# Learned estimates of DFT results for real and hypothetical materials (not first-principles results)

SrSnO3/K0.5Ag0.5Ta0.75Sb0.25O3 on BaSn0.75Ge0.25O3(001)
functional: an ML model of a dielectric-dependent hybrid + SOC
remark: this method failed a lab check
Ev(first layer) - Ev(second layer): -0.53 eV

β-(AlxGa1−x)2O3 (x = 0.375)–β-AlInxGa1−xO3 (x = 0.5) heterointerface on a (010) β-AlGaO3 substrate
functional: an ML model of a dielectric-dependent hybrid + SOC
remark: this method failed a lab check
Ev(first layer) - Ev(second layer): -0.01 eV

Sr0.5Pb0.5HfO3/KNbO3 on SrTiO3(001)
functional: an ML model of a dielectric-dependent hybrid + SOC
remark: this method failed a lab check
Ev(first layer) - Ev(second layer): 1.03 eV

β-Al1.5Ga0.5O3/β-Al1.25Ga0.75O3 on β-Al0.75In0.25GaO3(010)
functional: an ML model of a dielectric-dependent hybrid + SOC
remark: this method failed a lab check
Ev(first layer) - Ev(second layer): -0.07 eV

β-Al0.75In0.5Ga0.75O3/β-Al1.25Ga0.75O3 on β-Sc2O3(001)
functional: an ML model of a dielectric-dependent hybrid + SOC
remark: this method failed a lab check
Ev(first layer) - Ev(second layer): 0.28 eV

LaScO3/PbZr0.5Ti0.5O3 on SrZr0.75Ge0.25O3(001)
functional: an ML model of a dielectric-dependent hybrid + SOC
remark: this method failed a lab check
Ev(first layer) - Ev(second layer): -0.95 eV

β-(AlxGa1−x)2O3 (x = 0.75)–β-AlInxGa1−xO3 (x = 0.5) heterointerface on a (010) β-In0.25Ga1.75O3 substrate
functional: an ML model of a dielectric-dependent hybrid + SOC
remark: this method failed a lab check
Ev(first layer) - Ev(second layer): -0.05 eV

BiYO3–SrHfxSn1−xO3 (x = 0.5) heterointerface on a (001) BaTi0.5Ge0.5O3 substrate
functional: an ML model of a dielectric-dependent hybrid + SOC
remark: this method failed a lab check
Ev(first layer) - Ev(second layer): 1.74 eV

KxNa1−xTaO3 (x = 0.5)–YGaxLu1−xO3 (x = 0.25) heterointerface on a (001) KTaO3 substrate
functional: an ML model of a dielectric-dependent hybrid + SOC
remark: this method failed a lab check
Ev(first layer) - Ev(second layer): -0.42 eV

β-Al0.25Ga1.75O3/β-Ga2O3 on β-In0.25Ga1.75O3(010)
functional: an ML model of a dielectric-dependent hybrid + SOC
remark: this method failed a lab check
Ev(first layer) - Ev(second layer): 0.03 eV

BaxPb1−xHfO3 (x = 0.5)–strontium stannate heterointerface on a (001) KTaO3 substrate
functional: an ML model of a dielectric-dependent hybrid + SOC
remark: this method failed a lab check
Ev(first layer) - Ev(second layer): 1.23 eV

β-(AlxGa1−x)2O3 (x = 0.375)–β-Al0.75In0.5Ga0.75O3 heterointerface on a (010) β-Ga2O3 substrate
functional: an ML model of a dielectric-dependent hybrid + SOC
remark: this method failed a lab check
Ev(first layer) - Ev(second layer): -0.02 eV

lead metastannate–bismuth scandate heterointerface on a (001) Ba0.5Pb0.5TiO3 substrate
functional: an ML model of a dielectric-dependent hybrid + SOC
remark: this method failed a lab check
Ev(first layer) - Ev(second layer): -0.33 eV

β-Al1.25In0.25Ga0.5O3–β-(InxGa1−x)2O3 (x = 0.25) heterointerface on a (010) β-Ga2O3 substrate
functional: an ML model of a dielectric-dependent hybrid + SOC
remark: this method failed a lab check
Ev(first layer) - Ev(second layer): -0.18 eV

LaxY1−xScO3 (x = 0.5)–K0.5Na0.5Nb0.5Sb0.5O3 heterointerface on a (001) NdGaO3 substrate
functional: an ML model of a dielectric-dependent hybrid + SOC
remark: this method failed a lab check
Ev(first layer) - Ev(second layer): 0.57 eV

CaZrxSn1−xO3 (x = 0.5)–silver niobate heterointerface on a (001) GdScO3 substrate
functional: an ML model of a dielectric-dependent hybrid + SOC
remark: this method failed a lab check
Ev(first layer) - Ev(second layer): -1.49 eV